# Values estimated by a neural network for possibly hypothetical materials

| crystal | space group | case | theory | remark | result |
|---|---|---|---|---|---|
| NaNd2S2 | P-3m1 | (10-11) slab | ML-RPBE | - | ΔE_Cl (RPBE) -2.54 eV |
| Ti4PN2 | Cmcm | - | ML-r²SCAN | - | ħω_p (r²SCAN) 2.89 eV |
| Al7CoAs7P3 | Pmn2_1 | aluminum-on-arsenic antisite | ML-r2SCAN with HSE06 band edges | further charges may be stable | (0/−1) acceptor level above the valence band 0.77 eV |
| amorphous SiO2/HfO2 with an oxide layer of 75% Yb and 25% Eu | - | - | ML-r²SCAN | a learned potential made the glass; this method failed a lab check; the HfO2 is largely crystalline | threshold voltage shift ΔV_th -0.302 V |
| Sb0.37Ge0.32Sn0.31 glass | - | - | ML-r2SCAN+rVV10 | a learned potential made the glass | mass per unit volume 6.07 g/cm3 |
| Cs2Y10SnGeS23 | P2_1/c | temperature: 300 | ML-r2SCAN+rVV10 | - | average LTC at 300 K excluding isotope scattering, from r2SCAN Boltzmann transport calculations 0.94 W/mK |
| tetragonal TiAl(110)/orthorhombic Sb2Se3(100) | - | - | ML-r2SCAN+rVV10 with HSE06 band edges | this method failed a lab check | Φ_Bn 0.49 eV |
| B0.6Ti0.4O1.46N0.16/GaN stack | - | - | ML-r2SCAN with hybrid band edges | a learned potential made the glass; this method failed a lab check | electron tunneling barrier 1.46 eV |
| ZnCoAsO4 | P4_122 | - | ML-r2SCAN+U and HSE06 | - | total (electronic + ionic) dielectric constant 10.7 |
| RbHfAsSe | R3m | hafnium-on-selenium antisite, under the most favorable growth conditions for the defect | ML-r2SCAN+rVV10 with HSE06 band edges | further charges may be stable | formation energy (E_F = E_g/2) 2.68 eV |
| copper zinc germanium sulfide (Cu2ZnGeS4) | Pmn2_1 | chlorine-for-sulfur substitution, under the most favorable growth conditions for the defect | ML-r2SCAN with HSE06 band edges | further charges may be stable | formation energy (E_F = E_g/2) 1.28 eV |
| amorphous Zr45Ta42C13 oxide | - | - | ML-r2SCAN+rVV10 | a learned potential made the glass | E 103 GPa |
| Sr6CaHf(TlS3)6 | R-3 | sulfur vacancy | ML-r2SCAN with HSE06 band edges | further charges may be stable | (0/−1) acceptor level above the valence band 1.92 eV |
| PbSn2O3 | C2 | absolute temperature 300 K | ML-r²SCAN | - | isotope-pure lattice thermal conductivity (LTC) 1.65 W/mK |
| Te0.66As0.28Ge0.06 glass | - | - | ML-HSE06 | a learned potential made the glass | predicted band gap excluding tail states 1.31 eV |
| La4PdAu3 | Pmm2 | - | ML-r²SCAN | - | modulus of rigidity 15.6 GPa |
| C11H15N3O7 | P-1 | - | ML-r2SCAN+rVV10, without spin-orbit coupling, over all directions | - | effective mass of electrons 8.8 m_0 |
| film of crystalline PtTiN2 on ZrO2 | - | - | ML-r²SCAN | a learned potential made the glass | W_sep (unrelaxed) 2.28 J m⁻² |
| Ag(111)/1L-GaSe junction | - | - | ML-r2SCAN+rVV10 with HSE06 band edges | this method failed a lab check | Φ_Bn 0.59 eV |
| KTh2NpUTlTe12 | C2/m | - | ML-r2SCAN+rVV10 | - | enthalpy of formation -0.99 eV atom⁻¹ |
| cubic PbS(100) on a sulvanite-type Cu3VSe4(100) substrate | - | - | ML-r2SCAN+rVV10 | this method failed a lab check | work of separation per unit area 0.79 J m⁻² |
| LiMg6ScO8 | P4/mmm | - | ML-r²SCAN | without LO-TO splitting | highest phonon wavenumber at q = 0 (without LO–TO splitting) 652 cm⁻¹ |
| C11H8IN3O | Pm | interstitial iodine, under the most favorable growth conditions for the defect | ML-r2SCAN with HSE06 band edges | further charges may be stable | formation energy (E_F = E_g/2) 2.76 eV |
| amorphous Si39Ti36La25 oxynitride with 14% N | - | - | ML-r²SCAN | a learned potential made the glass | predicted E_g including tail states 2.62 eV |